# Learned estimates of DFT results for materials that may not exist (not simulated directly)

Q: What does ML-r2SCAN+rVV10 give for tetragonal ZrGeO₄ (001)/tetragonal AlInP₂ (100) [zincblende (110)] (remark: this method failed a lab check)?
A: The interfacial work of separation is 0.89 J m-2.

Q: What does ML-r2SCAN give for Sr7Sn(BO3)6 (space group R-3) (at 300 K)?
A: The lattice thermal conductivity without isotope scattering is 1.22 W/m·K.